{"compound": "Sr3NIn3O12", "space_group": "R3m, #160", "method": "ML-hybrid DFT (HSE06)", "estimated least direct gap [eV]": 3.37}
{"compound": "HgZn2Se3", "space_group": "Fdd2, #43", "method": "ML-r²SCAN+rVV10", "estimated least direct gap [eV]": 0.86}
{"compound": "BaMn2V2O8", "space_group": "I41/acd", "method": "ML-DFT (r2SCAN)", "estimated least direct gap [eV]": 2.08}
{"compound": "PbCrNbO5", "space_group": "P-1, #2", "method": "ML-hybrid DFT (HSE06)", "estimated least direct gap [eV]": 2.94}